| Formula | Space group | Theory | Minimum plasma frequency [eV] |
|---|---|---|---|
| CaGa5Sb2 | Immm | ML-r2SCAN | 4.3 |
| Ba2ScPt3Si4 | P-4m2 | ML-r2SCAN | 2.1 |
| tetragonal ZnPd6La | #123 | ML-r2SCAN | 3.2 |
| monoclinic RhLaCa2O6 | #14 | ML-r2SCAN | 0.5 |
| Nb2Co3Ir3 | P-6m2 | ML-r2SCAN | 2.7 |
| tetragonal Pd6Cd3Al4Be | #85 | ML-r2SCAN | 5.3 |
| orthorhombic Al2GaBa2 | #42 | ML-r2SCAN | 1.4 |
| monoclinic YSc2As3 | #5 | ML-r²SCAN+rVV10 | 2.0 |
| orthorhombic Au14Ga2Ti2Y2Ba3 | #63 | ML-r2SCAN | 1.8 |
| orthorhombic AuPd2NiY4 | #25 | ML-r2SCAN | 2.9 |
| Pd5CoHf6 | Immm | ML-r2SCAN | 2.8 |
| tetragonal Sn4Au3IrLa2 | #99 | ML-r2SCAN | 3.5 |
| Sr4SbAs2 | I-42d | ML-r²SCAN+rVV10 | 1.6 |
| tetragonal PtRhSnCa | #99 | ML-r2SCAN | 4.0 |
| BaPd2Ge | R-3m | ML-r2SCAN | 1.7 |
| orthorhombic Ru5Si | #38 | ML-r2SCAN | 3.4 |
| orthorhombic Ni40V2Y5La3B10 | #38 | ML-r2SCAN | 1.6 |
| MnCu2Zn | R3m | ML-r2SCAN | 6.0 |
| KPt5Ge2 | Immm | ML-r2SCAN | 2.9 |
| Hf4AuW3 | Pmm2 | ML-r2SCAN | 2.7 |
| triclinic SnZn3Y2Sr3 | #2 | ML-r2SCAN | 1.4 |
| monoclinic ordered Ba0.5Sr0.5ZrZn | #8 | ML-r2SCAN | 1.0 |
| orthorhombic AlZrB14 | #74 | ML-r2SCAN | 2.6 |
| Ti12CoIn3 | P-3m1 | ML-r2SCAN | 1.3 |